Estimates from a network trained on simulations for materials that may not exist (not simulated directly)

ML-r²SCAN predicts that non-crystalline Co-B-C (17 at.% B and 9 at.% C, balance Co) (remark: a learned potential made the glass; the modulus is about 15% above a fully relaxed glass's) has an elastic modulus of 182 GPa. ML-r²SCAN+rVV10 gives (Sc0.62Al0.38)2O3 glass (remark: a learned potential made the glass) an elastic modulus of 140 GPa. ML-r²SCAN gives amorphous Zr69Ti11N20 (remark: a learned potential made the glass; the modulus is about 15% above a fully relaxed glass's) an elastic modulus of 109 GPa. ML-r²SCAN+rVV10 predicts that B:H glass (33 at.% H, 1.854 g/cm3) (remark: a learned potential made the glass) has an elastic modulus of 173 GPa.